crystal & symmetry & theory & electronic DOS g(E$_{F}$) [per eV per atom] \\
\hline
GaCoNiRh & Pmmm, no. 47 & ML-r²SCAN & 0.506 \\